Q: What does ML-DFT-HSE06 give for tetragonal CaMgGe2Mo2O12 (I-4)?
A: The electronic part of the relative permittivity (ε_el) is 4.02.

Task: estimate the ML-DFT-r2SCAN result for the interface between crystalline Ni3Pt and HfO2 (remark: a learned potential made the glass; this method failed a lab check).
Answer: effective work function 4.77 eV

Q: What does ML-DFT-r2SCAN give for Ca3TaTi6NbN11 (C2/m)?
A: The G-modulus is 169 GPa.

Task: estimate the ML-HSE06+SOC result for In0.5Al0.125Ga0.375As/GaSb on InP(001) (remark: this method failed a lab check).
Answer: valence band discontinuity ΔE_v (positive if higher in In0.5Al0.125Ga0.375As) -0.90 eV

Task: estimate the ML-DFT-r2SCAN result for the interface between WZr and ZrO2 (remark: a learned potential made the glass; this method failed a lab check).
Answer: effective work function 3.73 eV

Q: What does ML-r²SCAN+rVV10 give for triclinic C18H10Mg2CuO14 (P-1)?
A: The hole effective mass m_p* is 22.1 mₑ.

Q: What does ML-DFT-HSE06 give for a-Se47Ga38Si15 (remark: a learned potential made the glass)?
A: The estimated electronic gap not counting tail states is 2.45 eV.

Q: What does ML-DFT-HSE06 give for MgCrSi4O10 (P4/ncc)?
A: The estimated energy gap is 4.38 eV.

Q: What does ML-HSE06+SOC give for the MgS1−xSex (x = 0.5625)/GaAs1−xSbx (x = 0.25) heterojunction, coherently strained to (001)-oriented In0.75Al0.25As (remark: this method failed a lab check)?
A: The valence band discontinuity ΔE_v (positive if higher in MgS0.4375Se0.5625) is -2.19 eV.

Task: estimate the ML-r²SCAN+rVV10 result for amorphous Ti76Al24 oxide (remark: a learned potential made the glass).
Answer: elastic modulus 133 GPa

Q: What does ML-r²SCAN+rVV10 give for a-P2O5-SiO2 (37.9 mol% P2O5, balance SiO2) (remark: a learned potential made the glass)?
A: The density (d) is 2.41 g/cc.

Q: What does an ML model of the study of adsorption in HSE06 (starting from r²SCAN's structures) give for the (0001) face of trigonal ZnInGeN3 (P3m1)?
A: The HSE06-calculated hydrogen adsorption energy ΔE_H is -0.91 eV.

Task: estimate the ML-DFT-r2SCAN result for monoclinic SrCuInP2 (C2/m).
Answer: ε_∞ (r2SCAN) 10.8

Task: estimate the ML-DFT-HSE06 result for Cs3HgF6 (P21/c).
Answer: estimated energy gap 1.53 eV

Q: What does ML-DFT-r2SCAN give for In as a dilute alloying solute in Cu?
A: The enthalpy of solution from the pure element is 0.38 eV.

Q: What does ML-DFT-r2SCAN give for the (111) face of monoclinic BeAl2Sn2N4 (P2_1/m)?
A: The E_ads of H2O (r2SCAN) is -1.02 eV.